Estimates, from a fitted model

# ML-estimated elastic constant c12 [GPa]; ML-estimated coefficient of thermal expansion [10⁻⁶ K⁻¹]; ML-estimated incompressibility [GPa]; ML-estimated formation enthalpy [eV/atom]; ML-estimated average volume per atom [Å³]
CAs (No. 225) = 58, 13.0, 112, 0.51, 13.06
AlCrRu = 126, 9.5, 194, -0.35, 13.35
Mo₃Sb₅.₇₅O₁.₂₅ = 79, 11.1, 127, -0.38, 20.5
Cs₂KI₃ = 5.9, 45.8, 11.8, -1.76, 48.2
Ca0.6Ba0.4 (Fm-3m) = 10.9, 20.8, 13.4, -0.06, 51.0
NaV₃Pb₄O₁₂ = 32.2, 15.7, 50.0, -1.98, 15.27
Ni₀.₉Zn₀.₁ (No. 225) = 124, 13.1, 179, -0.08, 11.17
Mg₀.₄₂Nb₀.₅₈PbO₃ (No. 221) = 79, 7.7, 110, -2.27, 13.09